Surrogate-model predictions

| crystal | symmetry | case | method | result |
|---|---|---|---|---|
| beta-Ga2O3 | - | nearest-neighbor pair of an extra, interstitial Ga atom and Li on the Ga site | ML-estimated HSE06 | pair binding energy at total charge +3 2.19 eV |
| monoclinic HfO2 | P21/c | Mg_Hf-Be_i complex | ML-estimated HSE06 | binding energy (positive if they attract) (Mg_Hf(-2) + Be_i(0) → Mg_Hf–Be_i(-2)) 0.53 eV |